Predictions of a model fitted to DFT for materials that may not exist:

CsCuSe4 (cesium copper selenide) (P2_12_12_1) | ML-DFT-r2SCAN | Debye temperature: 161 K
MnGa2AlSe6 (C2/c) | ML-DFT-r2SCAN | Debye temperature: 271 K
Pd2Mg2GeB (P4mm) | ML-DFT-r2SCAN | Debye temperature: 346 K
Dy4Sn5Ge2 (P2/m) | ML-DFT-r2SCAN | Debye temperature: 238 K
RbNaCrO4 (F-43m) | ML-DFT-r2SCAN | Debye temperature: 264 K
Cr2Mg2CSb2 (I4/mmm) | ML-r2SCAN+rVV10 | Debye temperature: 350 K
Ca4Al4Zn5Sn3 intermetallic (Amm2) | ML-DFT-r2SCAN | Debye temperature: 328 K
BaKPS4 (P-1) | ML-DFT-r2SCAN | Debye temperature: 201 K
ScPt4Al3 intermetallic (R-3m) | ML-DFT-r2SCAN | Debye temperature: 289 K
Sr2MgSb2 (Cmc21) | ML-r2SCAN+rVV10 | Debye temperature: 224 K
Y2MoRu3O7 (R-3) | ML-DFT-r2SCAN | Debye temperature: 421 K
Bi2RhIrO8 (Cmmm) | ML-r2SCAN+U | Debye temperature: 383 K